Surrogate-model predictions for real and hypothetical materials (not simulated directly):

Compound & Symmetry & Case & Method & Result \\
\hline
monoclinic Ba₂Ga₂Ge₂N & C2/m & neutral nitrogen vacancy & ML-r2SCAN meta-GGA & vacancy-induced change in total magnetic moment -0.003 Bohr magnetons \\
tetragonal Gd₆C₂Ru₃ & I4/mmm & - & ML-r2SCAN meta-GGA & interband ε_2 at 0.75 eV 33.7 \\